cubic Ag2O(110)/trigonal BaMg2As2(10-11) heterointerface by ML-r2SCAN+rVV10 with HSE06 band edges → valence offset (film less substrate) -0.79 eV
rhombohedral Ag1 Br14 Li1 Mn5 (R-3m) by ML-r2SCAN+U+rVV10 → plasma frequency 0.88 eV
Fm-3m Pb(100) on Fm-3m NdN(100) by ML-r2SCAN+rVV10 with HSE06 band edges (remark: this method failed a lab check; 4f levels left out) → electron barrier -0.38 eV
orthorhombic F6 Ga1 Na1 (Pnma) by ML-r2SCAN+U and HSE06 → static dielectric constant 5.20
interface of Ga0.1875In0.8125As with CdS grown on Si0.78125Ge0.21875(110) by ML-HSE06 + SOC (remark: this method failed a lab check) → hole barrier from the first layer into the second 1.62 eV
Cs2KSc3F12 (R-3m) by ML-DFT (r2SCAN) → hole mass 17.2 m_e
monoclinic Cs1 F8 Pu2 (C2/m) by ML-r2SCAN+U → plasma frequency 0.31 eV
melt-quenched amorphous Zn24Te76 (at.%) by ML-r2SCAN+rVV10 (remark: a learned potential made the glass) → formation energy -0.11 eV/atom